{"compound": "CaAg3Ir5Au9", "space_group": "P4/mmm", "method": "ML-r2SCAN", "maximum Drude plasma frequency [eV]": 4.85}
{"compound": "La2Co2Te", "space_group": "P63/mmc", "method": "ML-r2SCAN", "maximum Drude plasma frequency [eV]": 2.44}
{"compound": "tetragonal Au9Mg2Ge", "space_group": "P4/mmm", "method": "ML-r2SCAN", "maximum Drude plasma frequency [eV]": 6.07}
{"compound": "tetragonal Zn2ScY2", "space_group": "P4/mbm", "method": "ML-r2SCAN", "maximum Drude plasma frequency [eV]": 3.04}
{"compound": "monoclinic RhCuSr3", "space_group": "C2/m", "method": "ML-r2SCAN", "maximum Drude plasma frequency [eV]": 2.69}
{"compound": "trigonal Mo3Nb4Ti2", "space_group": "P-3m1", "method": "ML-r2SCAN", "maximum Drude plasma frequency [eV]": 5.21}
{"compound": "tetragonal Si5PSe4", "space_group": "I4/m", "method": "ML-r2SCAN+rVV10", "maximum Drude plasma frequency [eV]": 4.87}
{"compound": "triclinic Ba9Si6Pt2Au4", "space_group": "P-1", "method": "ML-r2SCAN", "maximum Drude plasma frequency [eV]": 2.38}
{"compound": "Pd5Ag2Ga4", "space_group": "P-1", "method": "ML-r2SCAN", "maximum Drude plasma frequency [eV]": 5.68}
{"compound": "monoclinic CuPd2Th3", "space_group": "P2_1/m", "method": "ML-r2SCAN", "maximum Drude plasma frequency [eV]": 2.86}
{"compound": "Ca6Y5Ga", "space_group": "Immm", "method": "ML-r2SCAN", "maximum Drude plasma frequency [eV]": 1.84}
{"compound": "HfTi2Sn", "space_group": "P4/mmm", "method": "ML-r2SCAN", "maximum Drude plasma frequency [eV]": 2.77}
{"compound": "orthorhombic Zn6Au5Mn", "space_group": "Immm", "method": "ML-r2SCAN", "maximum Drude plasma frequency [eV]": 7.28}
{"compound": "orthorhombic In9Be13Mg2NdYb", "space_group": "Pmma", "method": "ML-r2SCAN", "maximum Drude plasma frequency [eV]": 4.17}
{"compound": "hexagonal Ga3IrTi2", "space_group": "P6_3/mmc", "method": "ML-r2SCAN", "maximum Drude plasma frequency [eV]": 2.64}
{"compound": "orthorhombic Sn4Zr9Ac3O4", "space_group": "Cmcm", "method": "ML-r2SCAN", "maximum Drude plasma frequency [eV]": 2.58}